{"compound": "Y4HgS2", "space_group": "Cmcm", "method": "ML-HSE06", "predicted energy band gap [eV]": 0.0}
{"compound": "rhombohedral perovskite-structured lanthanum aluminate (10−10)–gold(001) interface", "method": "ML-r2SCAN+rVV10 with HSE06 band edges", "electron barrier height [eV]": 2.4}